Task: estimate the ML-r²SCAN shifted to the HSE06 gap result for Na₂ReH₉ (sodium rhenium hydride) in Cm, No. 8.
Answer: α at 589 nm (direct transitions only) 0 per μm

Task: estimate the ML-r²SCAN+rVV10 result for intermetallic Ba₈RhAu₂ in C2/m, No. 12.
Answer: E_coh per atom 3.2 eV atom⁻¹

Task: estimate the ML-r²SCAN+rVV10 result for a film of I4/m Ta₄N₅(001) on Fm3̄m Cu(110), lattice match 4.
Answer: work function of Ta₄N₅ minus that of Cu -1.7 eV

Q: What does ML-r²SCAN+rVV10 give for CsAgTeS3 in P21/c?
A: The estimated smallest direct band-gap energy Eg,dir is 2.2 eV.

Q: What does ML-DFT (r2SCAN) give for intermetallic IrPtRh₅ in P4/mmm, No. 123?
A: The Fermi-level density of states is 1.2 per eV per atom.

Q: What does ML-DFT (r2SCAN) give for La₂Be₃SnS₃F₁₀ in P3̄m1, No. 164?
A: The C11 is 131 GPa.

Q: What does ML-r²SCAN+rVV10 give for Ga₈Cu₈SiSn₃ in Im3̄m, No. 229?
A: The universal elastic anisotropy (AU) is 0.5.

Task: estimate the ML-DFT (r2SCAN) result for Ni2PdPt9 in P4/mmm.
Answer: imaginary part of the interband dielectric function at 0.5 eV 142

Q: What does ML-DFT (r2SCAN) give for Cs₂Sr₆Cu₉AgSb₁₂ in P4̄m2, No. 115?
A: The interband ε2 averaged over 800–2500 nm is 12.

Q: What does ML-DFT (r2SCAN) give for intermetallic Yb₃Ga₂₃Pd₇Pt₉ in I4/mmm, No. 139?
A: The imaginary part of the interband dielectric function at 3 eV is 12.

Q: What does ML-DFT (r2SCAN) give for TiGe₇O₁₆ in P2, No. 3?
A: The inverse volume compressibility is 98 GPa.

Task: estimate the ML-r²SCAN+rVV10 with HSE06 band edges result for the I4/mmm Ba₂ZrS₄(001)/P4₂/mnm MgH₂(100) heterointerface.
Answer: conduction band lineup (Ba₂ZrS₄ measured from MgH₂) -2.5 eV